Estimates from a network trained on simulations for materials that may not exist:

[an ML model of a dielectric-dependent hybrid + spin-orbit coupling] β-Ga1.25Al0.75O3/β-Al0.75In0.5Ga0.75O3 heterostructure, strained to β-Al1.25Ga0.75O3 (010) (remark: this method failed a lab check): valence band offset Ev(β-Al0.75Ga1.25O3) − Ev(β-Al0.75In0.5Ga0.75O3) = -0.11 eV
[ML-r2SCAN and r2SCAN+rVV10] NaAl2InCu2Te6 (P3121, No. 152): clamped-ion dielectric permittivity ε(∞) = 8.3
[ML-r2SCAN+rVV10] Pt(001) coating on InTaO4(−111) (remark: this method failed a lab check): interfacial cleavage energy = 1.33 J/m²
[ML-r2SCAN+rVV10] cubic RbF(100)/rhombohedral Ba2NF(10-14) junction (remark: this method failed a lab check): work of separation (WoS) = 0.53 J/m²